Output of a DFT surrogate for possibly hypothetical materials (not simulated directly):

ML-r²SCAN gives a (403̄) slab of rubidium calcium tantalum oxide (Rb₃Ca₂TaO₆) in #12 an E_vac − E_VBM of 3.3 eV.
ML-r2SCAN+D4 gives a (001) slab of As₂O₅ in #11 an E_vac − E_VBM of 9.5 eV.
ML-r²SCAN predicts that a (010) slab of Li₁₄Fe₁₀Te₇MoO₄₈ in #1 has an E_vac − E_VBM of 5.7 eV.
ML-r2SCAN+rVV10 predicts that the (101) surface of La3SbO3 in Fmmm has an E_vac − E_VBM of 2.9 eV.
ML-r²SCAN predicts that a (011̄2) slab of yttrium magnesium nitride (YMg₃N₃) in #152 has an E_vac − E_VBM of 3.4 eV.
ML-r2SCAN+rVV10 predicts that the (10-11) surface of MgGaGeH in P3m1 has an E_vac − E_VBM of 4.4 eV.
ML-r²SCAN predicts that a (100) slab of erbium hafnium oxide (Er₂HfO₅) in #12 (remark: 4f levels left out) has an E_vac − E_VBM of 6.0 eV.
ML-r²SCAN predicts that a (100) slab of Al₂Zr₂SiO₆(BO₃)₂ in #5 has an E_vac − E_VBM of 7.6 eV.
ML-r2SCAN+rVV10 gives a (100) slab of strontium titanium oxide (Sr₃Ti₂O₇) in #139 an E_vac − E_VBM of 4.6 eV.
ML-r2SCAN+rVV10 gives a (100) slab of K₂GeBr₆ in #5 an E_vac − E_VBM of 6.8 eV.
ML-r²SCAN gives a (401̄) slab of scandium molybdenum oxide (ScMoO₄) in #12 an E_vac − E_VBM of 5.3 eV.
ML-r²SCAN predicts that a (101̄4) slab of calcium vanadium oxide (CaV₂O₆) in #193 has an E_vac − E_VBM of 7.6 eV.